# Estimates from a network trained on simulations

compound; symmetry; method; remark; result
monoclinic Ag5 Cl2 H8 Li5; P2/m; ML-r²SCAN; -; formation energy per atom -0.41 eV atom⁻¹
WSe2 monolayer with an a-Nb0.9La0.1O2.4 overlayer; -; ML-r²SCAN with hybrid band edges; "a learned potential made the glass; this method failed a lab check"; ΔE_c (Nb0.9La0.1O2.4 minus WSe2) -0.28 eV
rhombohedral O6 Os1 Tl1 Zn2; R3; ML-r²SCAN+U; -; shear modulus of elasticity 49 GPa
tetragonal Ba1 Hg3 Si1; P4/nmm; ML-r²SCAN; -; estimated bandgap energy 0.00 eV
orthorhombic In1 S6 Sm3(010) surface; Pnnm; ML-r²SCAN; -; surface energy σ 0.83 J m⁻²
Sn(100) contact to ZrNCl monolayer; -; ML-r²SCAN+rVV10; -; unrelaxed separation energy per unit area 0.29 J m⁻²
α-Pt2Si(100)/rhombohedral LaCuO2(01-12) interface; -; ML-r²SCAN+rVV10 with HSE06 band edges; this method failed a lab check; electron Schottky barrier 1.94 eV
monoclinic Br2 Cl1 Si1; C2/m; ML-r²SCAN+rVV10; -; effective mass of holes 3.20 m₀